Estimates only: a machine-learned model predicted what each named method would give, and no value below is a calculation or measurement. Some random noise has been added.

The ML-hybrid DFT (HSE06) data give the vacancy-dopant cluster binding energy (amount by which the neutral cluster lies below all its isolated neutral parts) for a vacant site bordered by one Ga and three As in substitutional positions in Ge as 5.04 eV.
According to ML-DFT (r2SCAN), the film-substrate work of separation (including relaxation, with the impurity remaining on the surface where it is more stable) for In(101) bonded to tetragonal zirconia-type HfO2(101) with Ti at 12.5 atoms per nm² in between (remark: not checked against measurements) equals about 2.4 J/m^2.
Going by ML-DFT (r2SCAN), the interface segregation energy (referenced to the dopant inside the semiconductor, negative if the best interface site attracts it) for an extra Fe atom between lattice sites in the interfacial region of In (body-centred tetragonal)/Si(110) (remark: an idealized interface) should be about -1.5 eV.
For the complex binding energy (neutral pair from neutral constituents, energy released on pairing) of a complex of substitutional Mo on the Al site and substitutional Cl on the N site in wurtzite aluminium nitride, ML-hybrid DFT (HSE06) yields about 0.4 eV.
In this work, the dopant segregation energy (best interface site relative to the semiconductor interior, negative if the interface is preferred) for the F interstitial at the Si(110) face beneath a layer of Zn (hcp) (remark: an idealized interface) at the ML-DFT (r2SCAN) level is -1.86 eV.
Evaluating the Eb (isolated defects minus complex) for neutral pair from neutral constituents for Ag at the Zr position next to Si at the O position in monoclinic ZrO2 with ML-hybrid DFT (HSE06) gives 5.3 eV.
